About these data: all values are estimated by a machine-learned model of the named method and are neither calculated nor measured. Some random noise has been added.

According to surrogate HSE06, the neutral-state binding energy for Si on the Se sublattice immediately neighbouring one Bi atom in place of a host Mo atom in monolayer MoSe2 equals 1.0 eV.
At the surrogate HSE06 level, the pairing energy (isolated neutral defects minus neutral pair, positive if bound) for Y at a site normally held by Si adjacent to the S-on-Ge substitution in SiGe (F-43m) is 3.0 eV.
System: the HfGe2/Ge(001) interface with an interstitial vanadium atom (remark: an idealized interface); functional: surrogate r2SCAN; segregation energy (best interface site versus semiconductor bulk, negative values favour pile-up): -2.42 eV.
For a system consisting of B substituting for Si at the plane of contact between Tl (hcp) and SiGe(001) (remark: an idealized interface), the surrogate r2SCAN best-site segregation energy is -0.36 eV.
